# Machine-learning estimates for known or invented materials (not simulated directly)

ML-DFT-r2SCAN run on TlAlMo₂O₈ (thallium aluminum molybdate) (space group P-3m1) finished: mean electron mass = 4 m_e
ML-r2SCAN with HSE06 band edges run on ZnGeS₃ (space group I4₁/a), Co_Ge (remark: further charges may be stable) finished: transition level above valence band (+1/0) = 0.5 eV
ML-r2SCAN with HSE06 band edges run on Zr₃SiO₈ (space group I-42m), Rh_Zr (remark: further charges may be stable) finished: transition level above valence band (0/-1) = 2.1 eV
ML-DFT-r2SCAN run on melt-quenched amorphous FeZrSiP (atomic ratio Fe:Zr:Si:P = 48:20:5:27) (remark: a learned potential made the glass) finished: density = 6.5 g/cm³
ML-DFT-HSE06 run on LaCr₇Ga₈O₃₁ (space group I-42m) finished: electronic permittivity = 4.7
ML-DFT-r2SCAN run on Ti₄CrCo₆Ir (space group C2/m) finished: predicted band gap = 0.0 eV
ML-DFT-r2SCAN run on Pd5TlAs (space group P4/mmm), (100) surface finished: work function = 4.4 eV
ML-DFT-r2SCAN run on Sn₃Ge₆Sb₂C (space group P1) finished: plasma frequency = 1.1 eV
ML-DFT-r2SCAN run on SnO(SeO4) (space group P4122), (110) surface finished: ionization energy = 8.6 eV
ML-r2SCAN+rVV10 run on glassy Al–Hf–Mg–O (29.5 at.% Al, 6.7 at.% Hf, 3.1 at.% Mg and 60.7 at.% O) (remark: a learned potential made the glass) finished: density = 4.6 g/cm³
ML-r2SCAN with HSE06 band edges run on Mg₂Sc₂Al₈S₁₇ (space group Pmn2₁), Mg_S, in the growth that favours it most (remark: further charges may be stable) finished: formation energy with Fermi level in mid gap = 1.6 eV
ML-r2SCAN and HSE06 run on T′-Eu₂CuO₄ finished: static permittivity = 16
ML-DFT-r2SCAN run on Hf2Ni on SiGe(110) finished: interface energy = 0.0 J/m²
ML-r2SCAN+rVV10 with HSE06 band edges run on monolayer α-In2Se3 (octahedral In down) on Ga(010) (remark: this method failed a lab check) finished: electron barrier = -0.3 eV
ML-r2SCAN+rVV10 with HSE06 band edges run on AgMg(110) on NaF(110) (rock salt structure) finished: electron barrier = 2.0 eV
ML-r2SCAN+rVV10 run on NaCu2SbS4 (space group I222) finished: hole mass = 0.9 m_e
ML-r2SCAN with HSE06 band edges run on PdCu₃/In₂AsP(001) contact (remark: this method failed a lab check) finished: electron barrier = 0.0 eV
ML-DFT-r2SCAN run on ZrRhCa₂ (space group I4/mmm) finished: shear modulus = 20 GPa
ML-DFT-r2SCAN run on TaV4Ca (space group I4/mmm) finished: predicted band gap = 0.0 eV
ML-DFT-r2SCAN run on Ti₂MnIr₃(10-12) surface (space group P6₃/mmc) finished: work function = 4.1 eV
ML-DFT-HSE06 run on Mg₃ZnO₄ (space group Cm), Au_Mg (remark: further charges may be stable) finished: transition level above valence band (+1/0) = 1.1 eV
ML-DFT-r2SCAN run on amorphous Nb51Hf28Ta15Ti6 oxide (remark: a learned potential made the glass) finished: static dielectric constant = 20
ML-DFT-r2SCAN run on Zr₃TiMn₈(113) surface (space group P4/mmm) finished: work function = 3.8 eV
an ML model of a dielectric-dependent hybrid with spin–orbit coupling run on junction between β-Al₁.₂₅In₀.₅Ga₀.₂₅O₃ and β-In₀.₂₅Al₀.₇₅GaO₃, strained to β-Ga₂O₃ (−201) (remark: this method failed a lab check) finished: hole barrier from the first layer into the second = 0.1 eV